Estimated by a model fitted to DFT

crystal & space group & system & functional & remark & result \\
\hline
monoclinic hafnium(IV) oxide & - & hydrogen-hafnium pair (H$_\text{i}$–Hf$_\text{i}$) & estimated DFT-HSE06 & - & binding energy of the complex for H$_\text{i}^{•}$ + Hf$_\text{i}^{••}$ -> (H$_\text{i}$-Hf$_\text{i}$)$^{•••}$ (positive if bound) 0.97 eV \\
elemental silicon & - & vacancy-assisted diffusion of substitutional palladium on silicon sites, q = 0 & ML-predicted DFT-HSE06 & - & migration barrier 1.36 eV \\
wurtzite AlN & P63mc & Zn on Al's site next to interstitial N & ML-estimated DFT-HSE06 & shallow levels aren't counted & double acceptor level (-/2-) above E$_{v}$ 3.51 eV \\
ordered Hf$_{0.5}$Zr$_{0.5}$O$_{2}$ & Pc & manganese-sodium pair (Mn$_\text{Zr}$–Na$_\text{Zr}$), ordered mixed crystal & ML-DFT-HSE06 & - & binding energy of the complex for Fermi level at the host's own trapped hole's level (positive if bound) 0.2 eV \\
CaF2 & Fm-3m & S migration by the interstitial mechanism, fluorite-type, charge 0 & ML-DFT-r2SCAN & - & migration barrier 0.62 eV \\
zirconium(IV) silicate & I4$_{1}$/amd & vacancy-assisted diffusion of substitutional tellurium on oxygen sites, zircon-type, q = +1 & ML-DFT-r2SCAN & - & migration barrier 3.81 eV \\
SiC & F-43m & N migration by the interstitial mechanism, 3C, charge -2 & surrogate DFT-r2SCAN & - & migration barrier 2.25 eV \\
germanium & - & copper-copper pair (Cu$_\text{i}$–Cu$_\text{i}$) & ML-estimated DFT-HSE06 & - & binding energy of the complex for Cu$_\text{i}^{•}$ + Cu$_\text{i}^{•}$ + 2 e⁻ -> (Cu$_\text{i}$-Cu$_\text{i}$)$^{×}$ (positive if bound) 0.05 eV \\
titanium(IV) oxide & I4$_{1}$/amd & interstitial tantalum diffusion, anatase, q = +3 & surrogate DFT-HSE06 & - & migration barrier 1.75 eV \\
β-Si3N4 & P63/m & Hf on Si's site next to interstitial Be & surrogate DFT-HSE06 & - & binding energy of the complex for neutral defects (positive if bound) 1.09 eV \\
zinc telluride & - & rhenium-sodium pair (Re$_\text{Zn}$–Na$_\text{i}$) & surrogate DFT-HSE06 & - & binding energy of the complex for Re$_\text{Zn}^{×}$ + Na$_\text{i}^{•}$ -> (Re$_\text{Zn}$-Na$_\text{i}$)$^{•}$ (positive if bound) 0.16 eV \\
gallium mononitride & - & germanium-potassium pair (Ge$_\text{Ga}$–K$_\text{Ga}$) & ML-DFT-HSE06 & - & binding energy of the complex for Ge$_\text{Ga}^{•}$ + K$_\text{Ga}$′′ -> (Ge$_\text{Ga}$-K$_\text{Ga}$)′ (positive if bound) 1.02 eV \\
β-Ga2O3 & C2/m & C on O's site next to a vacancy of Ga & ML-predicted DFT-HSE06 & shallow levels aren't counted & transition level (-/3-) above E$_{v}$ 4.07 eV \\
alpha-quartz silicon(IV) oxide & - & silver-cadmium pair (Ag$_\text{Si}$–Cd$_\text{Si}$) & ML-predicted DFT-HSE06 & shallow levels aren't counted & transition level (4-/5-) above E$_{v}$ 5.22 eV \\
magnesium monoxide & - & vacancy-assisted diffusion of substitutional chlorine on oxygen sites, q = -1 & ML-estimated DFT-r2SCAN & - & migration barrier 5.11 eV \\
alpha-aluminum(III) oxide & R$\bar{3}$c & iron-tellurium pair (Fe$_\text{Al}$–Te$_\text{O}$) & surrogate DFT-HSE06 & - & binding energy of the complex for Fermi energy at the valence band edge (positive if bound) -0.32 eV \\
yttrium(III) fluoride & Pnma & interstitial palladium diffusion, orthorhombic, q = +2 & ML-DFT-HSE06 & - & migration barrier 1.7 eV \\
cassiterite (tin(IV) oxide) & - & strontium-vacancy pair (Sr$_\text{Sn}$–V$_\text{O}$) & ML-estimated DFT-HSE06 & - & binding energy of the complex for Sr$_\text{Sn}$′ + V$_\text{O}^{••}$ -> (Sr$_\text{Sn}$-V$_\text{O}$)$^{•}$ (positive if bound) 1.88 eV \\
cubic BAs & F-43m & As on B's site next to interstitial Cu & estimated DFT-HSE06 & shallow levels aren't counted & donor level (+/0) above E$_{v}$ 1.52 eV \\
bixbyite diindium trioxide & - & nickel-cobalt pair (Ni$_\text{In}$–Co$_\text{i}$) & ML-estimated DFT-HSE06 & shallow levels aren't counted & double donor level (2+/+) above E$_{v}$ 1.17 eV \\
zinc monoxide & - & beryllium-lithium pair (Be$_\text{Zn}$–Li$_\text{Zn}$) & ML-estimated DFT-HSE06 & - & binding energy of the complex for Be$_\text{Zn}^{×}$ + Li$_\text{Zn}^{×}$ -> (Be$_\text{Zn}$-Li$_\text{Zn}$)$^{×}$ (positive if bound) 0.52 eV \\
zirconium(IV) oxide & P4$_{2}$/nmc & vacancy-assisted diffusion of substitutional selenium on oxygen sites, tetragonal, q = +2 & ML-predicted DFT-HSE06 & - & migration barrier 1.89 eV \\
rhombohedral LaAlO3 & R-3c & Sn on La's site next to Zr on Al's site & ML-DFT-HSE06 & - & binding energy of the complex for Fermi energy at the valence band edge (positive if bound) 0.12 eV \\
tetragonal germanium(IV) oxide & - & gallium-selenium pair (Ga$_\text{Ge}$–Se$_\text{O}$) & surrogate DFT-HSE06 & - & binding energy of the complex for neutral defects (positive if bound) 1.38 eV \\